formula, space group, method, εs
Ba₅OS₄, I4, ML-r2SCAN and r2SCAN+rVV10, 20.3
SiFe₃O₅, Cmcm, ML-r2SCAN+U and HSE06, 13.7
MgHgPtO4, Imma, ML-r2SCAN+U and HSE06, 11.2
Zn₂Sn₃Pb₂O₁₂, C2/c, ML-r2SCANh, 12.7